Estimated by a model fitted to DFT

{"formula": "monoclinic Zn2V2O7(021)/orthorhombic perovskite YScO3(100) interface", "xc": "estimated r²SCAN+rVV10", "work of separation [J/m²]": 1.25}
{"formula": "cubic Ti2C(100)/orthorhombic TiGe2(010) interface", "xc": "estimated r²SCAN+rVV10", "work of separation [J/m²]": 2.6}